Rough figures, taken from calculations and perturbed at random

Within approximate HSE06, N at a site normally held by O in the first coordination shell of C on the O sublattice in monoclinic HfO2 (remark: the host may rearrange around C_O–N_O(+5); the host may rearrange around C_O(+6); C_O(+6) may not be converged; a level of C_O–N_O may be missing) is found to have a binding energy (positive if they attract) (C_O(+6) + N_O(-1) → C_O–N_O(+5)) of 3.17 eV. B on C's site next to Si on C's site in 4H-SiC was studied in approximate HSE06, where its stabilization energy of the pair in B_C(-1) + Si_C(0) → B_C–Si_C(-1) equals 0.21 eV. Within approximate HSE06, an O interstitial beside an O atom at an interstitial site in α-quartz SiO2 is found to have a binding energy (positive if they attract) (O_i(-1) + O_i(-1) → O_i–O_i(-2)) of 0.86 eV. Within approximate HSE06, a nearest-neighbor pair of a chromium atom at an interstitial site and germanium substituting for silicon in Si-I is found to have a complex binding energy with E_F at the conduction band's bottom of -0.14 eV. Within approximate HSE06, the Al_Zn substitutional defect as a nearest neighbour of Si substituting for Zn in wurtzite ZnO (space group P63mc) is found to have an equilibrium binding energy at mid-gap of -0.85 eV. Within approximate HSE06, N at a site normally held by O directly beside C on the Al sublattice in alpha-Al2O3 (space group R-3c) is found to have a binding energy (positive if they attract) (C_Al(-1) + N_O(-1) → C_Al–N_O(-2)) of 2.1 eV. Interstitial F beside Li substituting for Ga in α-GaN was studied in approximate HSE06 (remark: Li_Ga–F_i(0) can rearrange into a lower defect; Li_Ga–F_i can rearrange into a lower defect; F_i can rearrange into a lower defect), where its complex binding energy, Li_Ga(-1) + F_i(+1) → Li_Ga–F_i(0) equals 2.15 eV.